Estimated by a model fitted to DFT

{"compound": "monoclinic ZrO2", "system": "Nb_Zr-Nb_Zr pair", "method": "ML-estimated HSE06", "binding energy when E_F lies at the host's own trapped hole's level [eV]": -0.08}
{"compound": "cubic GaAs", "system": "Cl_As-O_As complex", "method": "ML-predicted HSE06", "neutral complex dissociation energy [eV]": 1.07}
{"compound": "diamond cubic Si", "space_group": "Fd-3m", "system": "O at a site normally held by Si and B substituting for Si side by side", "method": "ML-estimated HSE06", "stabilization energy of the pair in B_Si(-1) + O_Si(+2) → B_Si–O_Si(+1) [eV]": 1.22}
{"compound": "monoclinic HfO2", "space_group": "P21/c", "system": "Ag on Hf's site next to a vacancy of Hf", "method": "ML-HSE06", "energy lowering upon pairing, Ag_Hf(-3) + v_Hf(-2) → Ag_Hf–v_Hf(-5) [eV]": 0.03}
{"compound": "diamond", "system": "nearest-neighbor pair of Mo substituting for C and As at a C site", "method": "ML-HSE06", "binding energy of the 0 complex [eV]": 2.17}
{"compound": "hexagonal La2O3", "space_group": "P-3m1", "system": "complex of Ga in place of one La atom and Sr in place of one La atom", "method": "ML-estimated HSE06", "complex binding energy for total charge -3 [eV]": -0.08}
{"compound": "tetragonal SrTiO3", "space_group": "I4/mcm", "system": "1NN complex of substitutional Se on the O site with Ga occupying one O site", "method": "ML-predicted HSE06", "neutral complex dissociation energy [eV]": 0.47}
{"compound": "rutile SnO2", "space_group": "P42/mnm", "system": "first-neighbour pair formed by Al occupying one Sn site and a single Ca atom replacing Sn", "method": "estimated HSE06", "binding energy with pair and constituents neutral [eV]": 1.18}
{"compound": "h-BN", "space_group": "P63/mmc", "system": "Hf at a site normally held by B as a nearest neighbour of an interstitial H atom", "method": "ML-estimated HSE06", "binding energy of the neutral pair [eV]": 4.37}
{"compound": "In0.5Ga0.5As, with In and Ga in alternate (001) planes (the real alloy is mostly random)", "system": "one Hf atom in place of a host Ga atom as a nearest neighbour of the Ta_In substitutional defect", "method": "ML-predicted HSE06", "neutral complex dissociation energy [eV]": 0.13}
{"compound": "α-quartz SiO2", "space_group": "P3221", "system": "Re substituting for Si and the Cd_Si substitutional defect on neighbouring sites", "method": "ML-predicted HSE06", "binding energy for Cd_Si(-1) + Re_Si(+2) → Cd_Si–Re_Si(+1) [eV]": 2.82}
{"compound": "zircon, ZrSiO4", "system": "complex of substitutional As on the Zr sublattice and a La atom occupying a Si site", "method": "surrogate HSE06", "binding energy for all-neutral constituents [eV]": 3.85}
{"compound": "hafnon, HfSiO4", "system": "complex of Sb occupying one Si site and one Re atom in place of a host Hf atom at nearest-neighbour separation", "method": "surrogate HSE06", "binding energy (positive if they attract) (Fermi level at the valence band's top) [eV]": -1.18}
{"compound": "β-Ga2O3", "space_group": "C2/m", "system": "complex of Zn at a site normally held by Ga and W substituting for Ga at nearest-neighbour separation", "method": "ML-predicted HSE06", "energy lowering upon pairing, W_Ga(0) + Zn_Ga(-1) → W_Ga–Zn_Ga(-1) [eV]": 0.06}
{"compound": "4H-SiC", "space_group": "P63mc", "system": "As at a site normally held by Si directly beside a single Zn atom replacing Si", "method": "ML-predicted HSE06", "complex binding energy with E_F at mid-gap [eV]": 0.91}
{"compound": "beta-Si3N4", "system": "first-neighbour pair formed by Si on the N sublattice and Se at a site normally held by N", "method": "estimated HSE06", "binding energy (positive if they attract) (between neutral defects) [eV]": 2.94}